README: all listed values are machine-learned estimates of what the stated method would give and should not be cited as calculations or measurements. Some random noise has been added.

The entry for the dopant-decorated vacancy Sn2Zn2V in Ge (remark: all defects neutral) records the ML-HSE06 total vacancy-dopant binding energy as 3.31 eV.
The ML-HSE06 data give the complex binding energy (sum of the two neutral formation energies minus that of the neutral pair) for W at a site normally held by Ge and one W atom in place of a host Ge atom side by side in SiGe as 0.8 eV.
Turning to a vacancy whose nearest neighbours include one As and three Be in Si, the ML-HSE06 total complex binding energy (summed formation energies of the neutral constituents minus that of the neutral cluster) amounts to 6.61 eV.
For a pair of adjacent defects in SiGe comprising Nb at a site normally held by Ge and a single Ba atom replacing Si, the pair binding energy (energy of the isolated neutral defects minus that of the neutral pair) at the ML-HSE06 level of theory is 2.96 eV.
Entry for one H atom in an interstitial position held at a vacancy whose nearest neighbours include four Bi in silicon (remark: all defects neutral): ML-HSE06 interstitial-to-cluster binding energy = 0.7 eV.
The stepwise interstitial binding energy obtained with ML-HSE06 for Si (Fd-3m) containing interstitial C attached to a complex of one vacancy and one Sn on adjoining lattice sites (remark: all defects neutral) is about 5.37 eV.
For the S_i defect bound to a vacancy whose nearest neighbours include one In in Si (Fd-3m), ML-HSE06 gives the capture energy (drop in energy on adding one neutral interstitial to the neutral cluster) as 4.4 eV.
Note on a complex of one B atom in place of a host Ge atom and the B_Si substitutional defect at nearest-neighbour separation in SiGe (remark: all defects neutral): defect-defect binding energy with ML-HSE06 is -0.5 eV.
